# Approximate values from a learned model for known or invented materials (not calculations)

Compound & Space group & Case & Theory & Workfunction [eV] \\
\hline
Mn5AlSb (manganese aluminum antimonide) & P4/mmm, no. 123 & (111)-oriented surface & ML-r²SCAN & 4.09 \\